Ta2Co on InAs(001)
functional: ML-r2SCAN
interface energy per unit area: 0.6 J m-2

triclinic Fe7O12Sc [#2], (1 1 0) face
functional: ML-RPBE
E_ad of H using RPBE: -1.0 eV

amorphous Al52Y26As14Sr8 oxide
functional: ML-r2SCAN
remark: a learned potential made the glass
predicted electronic band gap taking tail states into account: 4.0 eV

monoclinic barium hexaselenohypodiphosphate [#14], As-on-Se substitution (AsSe), under the most favorable growth conditions for the defect
functional: ML-r2SCAN+rVV10 with HSE06 band edges
remark: further charges may be stable
E_form (E_F at midgap): 1.1 eV

LuNbO4 [P-1], (001) surface
functional: ML-r2SCAN
adsorption energy E_ads of H at the r2SCAN level: 0.8 eV

tetragonal Ag9Cd4In2RuY10 [#99]
functional: ML-r2SCAN
predicted electronic band gap: 0.0 eV

trigonal F10H8N28S4 [#156]
functional: ML-r2SCAN+rVV10
heat of formation: -0.3 eV per atom

orthorhombic CaF20Ga3Li5Zr [#35]
functional: ML-r2SCAN
heat of formation: -3.4 eV per atom

film of amorphous In2O3 on InAs
functional: ML-r2SCAN with hybrid band edges
remark: a learned potential made the glass; this method failed a lab check
E_c(insulator) - E_c(semiconductor): 0.0 eV

rhombohedral Al7O4Te2 [#166]
functional: ML-r2SCAN, from the Fermi surface
average Drude plasma frequency: 3.0 eV

tetragonal BaNa2O4Si [#121]
functional: ML-HSE06
predicted electronic band gap: 5.7 eV

orthorhombic AlLiMg2S4 [#33]
functional: ML-r2SCAN
isotopically pure average lattice thermal conductivity at 300 K (r2SCAN, BTE): 11 W/mK

amorphous Ge17Sn10Te73
functional: ML-r2SCAN with HSE06's shift
remark: a learned potential made the glass; this method failed a lab check
predicted optical band gap E_g from the Tauc plot: 0.4 eV

tetragonal AgBe2InS4 [#82]
functional: ML-HSE06
heat of formation: -0.8 eV per atom

amorphous Ga22Ag16Nb53Se9
functional: ML-r2SCAN with HSE06's shift
remark: a learned potential made the glass; this method failed a lab check
predicted optical band gap E_g from the Tauc plot: 2.4 eV

Fm-3m Cu(110) on R-3 Ba2BiSbO6(10-14)
functional: ML-r2SCAN+rVV10 with HSE06 band edges
remark: this method failed a lab check
n-SBH: 1.1 eV

orthorhombic B4NbY [#55]
functional: ML-r2SCAN, quasi-harmonic to first order
α_V/3 at 300 K (r2SCAN): 6 ppm/°C

tetragonal As2TeTi2 [#139], (0 0 1) face
functional: ML-r2SCAN
workfunction: 5.1 eV

Pb(001) on a β-YF3-type YF3(010) substrate
functional: ML-r2SCAN+rVV10 with HSE06 band edges
n-SBH: 3.5 eV

monoclinic magnesium tungstate [#13], Li-on-Mg substitution (LiMg)
functional: ML-HSE06
remark: further charges may be stable
E(+/0) - E_VBM: 0.5 eV

orthorhombic GaNO2Zn2 [#36], H interstitial (H_{i})
functional: an ML model of the study of a defect (r2SCAN, against HSE06's band edges)
remark: further charges may be stable
defect formation energy for a midgap Fermi level, minimized over the allowed atomic chemical potentials: 0.5 eV

orthorhombic Ag6MgSc5 [#71]
functional: ML-r2SCAN
predicted electronic band gap: 0.0 eV

triclinic F5K2Ni [#2]
functional: ML-HSE06
predicted electronic band gap: 3.4 eV

monoclinic CdGa4MnSe8 [#5]
functional: ML-r2SCAN+rVV10
remark: without LO-TO splitting
highest Γ-point phonon frequency: 267 cm^-1